Estimates for ideal, clean interfaces

crystal	method	work of separation [J/m²]
ZrTe(11-20) on V5Si3(100)	surrogate r2SCAN+rVV10	2.6
RuIn3(101) on cubic C(110)	surrogate r2SCAN+rVV10	2.8
LaMg(110) on Hf3AlN(010)	surrogate r2SCAN+rVV10	2.5
Ti2C(110) on Cu2GeTe3(010)	surrogate r2SCAN+rVV10	3.2